Machine-learning estimates, not calculations

Task: estimate the estimated r2SCAN+rVV10 result for YB6(110) (Pm-3m) covered by Cr2AlC(10-10) (P6_3/mmc).
Answer: work of separation 2.36 J/m²

Task: estimate the estimated r2SCAN+rVV10 result for MgCl2(0001) (P-3m1) covered by HoHg(100) (Pm-3m) (remark: this method failed a lab check: work of separation).
Answer: work of separation 0.38 J/m²

Q: What does estimated r2SCAN+rVV10 give for LaZn5(11-21) (P6/mmm) covered by SrHg(111) (Pm-3m)?
A: The work of separation is 1.64 J/m².

Q: What does estimated r2SCAN+rVV10 give for ZnS(110) (F-43m) covered by VTc(111) (Pm-3m) (remark: this method failed a lab check: work of separation)?
A: The work of separation is 2.38 J/m².

Task: estimate the estimated r2SCAN+rVV10 result for LaScO3(100) (Pnma) covered by SrSnO3(001) (Pnma).
Answer: work of separation 3.01 J/m²

Q: What does estimated r2SCAN+rVV10 give for Sr4P2O(001) (I4/mmm) covered by SiC2N4(100) (Pn-3m)?
A: The work of separation is 0.75 J/m².

Task: estimate the estimated r2SCAN+rVV10 result for I41md NbAs(001) on P63/mmc Pm(0001).
Answer: work of separation 3.24 J/m²

Task: estimate the estimated r2SCAN+rVV10 result for In(110) (I4/mmm) covered by VB(111) (Cmcm).
Answer: work of separation 2.09 J/m²

Task: estimate the estimated r2SCAN+rVV10 result for Cu(111) (Fm-3m) covered by Cr3Si(100) (Pm-3n).
Answer: work of separation 3.72 J/m²

Q: What does estimated r2SCAN+rVV10 give for TiSi2(021) (Cmcm) covered by MgPd(110) (Pm-3m)?
A: The work of separation is 2.42 J/m².

Task: estimate the estimated r2SCAN+rVV10 result for C2/m TaTe2(20-1) on Imm2 Cu2GeTe3(101).
Answer: work of separation 0.48 J/m²

Q: What does estimated r2SCAN+rVV10 give for CaHCl(001) (P4/nmm) covered by CsPbCl3(100) (Pm-3m)?
A: The work of separation is 0.29 J/m².

Task: estimate the estimated r2SCAN+rVV10 result for the Pt(001)/HfN(110) interface (remark: this method has passed no lab check, and failed one on pairs that react).
Answer: work of separation 4.55 J/m²

Q: What does estimated r2SCAN+rVV10 give for CaSnO3(100) (Pnma) covered by YPtSb(110) (F-43m)?
A: The work of separation is 1.6 J/m².

Q: What does estimated r2SCAN+rVV10 give for Al(110) (Fm-3m) covered by Pt(111) (Fm-3m)?
A: The work of separation is 4.59 J/m².

Q: What does estimated r2SCAN+rVV10 give for Im-3m W(110) on I4/mcm TiSb2(101)?
A: The work of separation is 3.58 J/m².

Task: estimate the estimated r2SCAN+rVV10 result for HfN(100) (Fm-3m) covered by NiSi2(111) (Fm-3m).
Answer: work of separation 2.42 J/m²

Q: What does estimated r2SCAN+rVV10 give for ZnCN2(110) (I-42d) covered by Ti2InN(0001) (P6_3/mmc) (remark: this method failed a lab check: work of separation)?
A: The work of separation is 2.31 J/m².

Task: estimate the estimated r2SCAN+rVV10 result for Zr5Te4(110) (I4/m) covered by Rh(110) (Fm-3m).
Answer: work of separation 2.85 J/m²

Q: What does estimated r2SCAN+rVV10 give for Ge(111) (Fd-3m) covered by MgF2(110) (P4_2/mnm)?
A: The work of separation is 0.52 J/m².

Q: What does estimated r2SCAN+rVV10 give for Sb2Se3(101) (Pnma) covered by PtP2(110) (Pa-3)?
A: The work of separation is 0.85 J/m².

Q: What does estimated r2SCAN+rVV10 give for Pm-3m HfIr3(100) on P63/mmc MnTe(10-12) (remark: this method failed a lab check: work of separation)?
A: The work of separation is 2.84 J/m².

Task: estimate the estimated r2SCAN+rVV10 result for InAs(110) (F-43m) covered by Na(100) (Im-3m) (remark: this method failed a lab check: work of separation).
Answer: work of separation 1 J/m²

Q: What does estimated r2SCAN+rVV10 give for SrIn2P2(0001) (P6_3/mmc) covered by Rb2PtCl6(111) (Fm-3m)?
A: The work of separation is 0.68 J/m².